Estimated by a model fitted to DFT

formula & space group & system & functional & result \\
\hline
Al2O3 & C2/m & As(i)^+5, θ-phase & estimated r2SCAN & migration barrier 2.15 eV \\
cubic Y2O3 & Ia-3 & substitutional Sc on the Y site in the first coordination shell of a single Co interstitial & estimated HSE06 & binding energy (positive if they attract) (Sc_Y(0) + Co_i(-1) → Sc_Y–Co_i(-1)) 0.33 eV \\
zinc-blende ZnS & F-43m & Ni on Zn's site next to interstitial H & ML-estimated HSE06 & binding energy (attraction positive) for Ni_Zn(0) + H_i(+1) → Ni_Zn–H_i(+1) 0.45 eV \\
zinc-blende AlAs & - & Be_Al-Al_i complex & estimated HSE06 & neutral binding energy 2.99 eV \\
MgO & Fm-3m & migration of interstitial Sn, rock-salt, charge 0 & estimated r2SCAN & migration enthalpy 0.62 eV \\
zinc-blende InP & - & Ca occupying one In site next to the Sr-on-In substitution & ML-HSE06 & stabilization energy of the pair in Ca_In(-1) + Sr_In(-1) → Ca_In–Sr_In(-2) -0.33 eV \\
B4 ZnO & - & Ag in place of one Zn atom next to a Co interstitial & ML-HSE06 & charge-conserving binding energy for Ag_Zn(0) + Co_i(+2) → Ag_Zn–Co_i(+2) 1.2 eV \\
alpha-SnO & P4/nmm & one Re atom in place of a host Sn atom adjacent to Li at a site normally held by Sn & surrogate HSE06 & binding energy of the complex formed via Li_Sn(-1) + Re_Sn(+2) → Li_Sn–Re_Sn(+1) 0.63 eV \\